Formula & Space group & Functional & Result \\
\hline
tetragonal K$_3$SnF$_5$ & P4/mbm & ML-r2SCAN & r2SCAN gap without the coupling 4.24 eV \\
ErCu2GaO4 & P-3m1 & ML-r2SCAN & electron mass (along c) 0.49 m_e \\